ZrTe₂Br₅ (space group #12); ML-r2SCAN+rVV10; average electron effective mass 1.07 m_0
Cd₃CaLi₄Rb₃H₃F₁₂ (space group #86); ML-r2SCAN; average electron effective mass 0.77 m_0
VScNaCl₆ (space group #163); ML-r2SCAN+U+rVV10; average electron effective mass 11.6 m_0
RbPHSe₃ (space group #12); ML-r2SCAN+rVV10; average electron effective mass 0.39 m_0
GdAgRb₂Cl₆ (space group #225); ML-r2SCAN+U+rVV10; average electron effective mass 8.7 m_0
CsCrNi3Ge2Cl14 (space group P21); ML-r2SCAN+U+rVV10; average electron effective mass 21.0 m_0
RhScBaCsF₁₀ (space group #5); ML-r2SCAN; average electron effective mass 28 m_0
YAlLi₂O₄ (space group #10); ML-r2SCAN+U; average electron effective mass 0.58 m_0
Si₂₀H₁₃ClO₃ (space group #2); ML-r2SCAN+rVV10; average electron effective mass 1.32 m_0
NpCu₂Li₂S₄ (space group #12); ML-r2SCAN; average electron effective mass 6.1 m_0
NiBi₂SiS₆ (space group #62); ML-r2SCAN+rVV10; average electron effective mass 2.14 m_0
Re₂CaO₈ (space group #164); ML-r2SCAN+rVV10; average electron effective mass 2.11 m_0
NiZnBaGeTe₂O₂ (space group #1); ML-r2SCAN; average electron effective mass 1.12 m_0
AcTiO3Cl (space group C2/m); ML-r2SCAN, without spin-orbit coupling, over all directions; average electron effective mass 8.4 m_0
Ca₁₀P₆O₂₄Se (space group #147); ML-r2SCAN; average electron effective mass 0.75 m_0
Cs6Rb9Ru10Cl27F18 (space group Amm2); ML-r2SCAN+rVV10; average electron effective mass 34 m_0
C₆H₇NO₃ (space group #11); ML-r2SCAN+rVV10; average electron effective mass 4.3 m_0
H₂Si₂O₃ (space group #148); ML-r2SCAN+rVV10; average electron effective mass 1.20 m_0
Na₂KSbCl₆ (space group #146); ML-r2SCAN+rVV10; average electron effective mass 2.76 m_0
Sr₃Ba₂Te₁₂As₁₀Se₈ (space group #2); ML-r2SCAN+rVV10; average electron effective mass 0.38 m_0
SnZnLi₂Te₄ (space group #82); ML-r2SCAN+rVV10, without spin-orbit coupling, over all directions; average electron effective mass 0.53 m_0
Be₃Mg₃Si₂O₁₀ (space group #164); ML-r2SCAN; average electron effective mass 0.49 m_0
B₁₉H₁₇N (space group #4); ML-r2SCAN+rVV10; average electron effective mass 7.9 m_0
RuBiTcLiO₈ (space group #163); ML-r2SCAN; average electron effective mass 1.54 m_0
MnCoSb₂W₂O₁₂ (space group #129); ML-r2SCAN+U; average electron effective mass 2.31 m_0
TiHgCu₂Se₄ (space group #121); ML-r2SCAN; average electron effective mass 0.71 m_0
TiCu₃Ba₄O₉ (space group #4); ML-r2SCAN; average electron effective mass 3.0 m_0
GaLaOSe₂ (space group #29); ML-r2SCAN; average electron effective mass 0.82 m_0
AgLi₂SbSe₄ (space group #1); ML-r2SCAN+rVV10; average electron effective mass 0.62 m_0
GaY₄N₅ (space group #4); ML-r2SCAN, without spin-orbit coupling, over all directions; average electron effective mass 0.49 m_0
LiAl(IO3)4 (space group P-1); ML-r2SCAN+rVV10; average electron effective mass 1.49 m_0
Y₂BO₃N (space group #156); ML-r2SCAN; average electron effective mass 0.73 m_0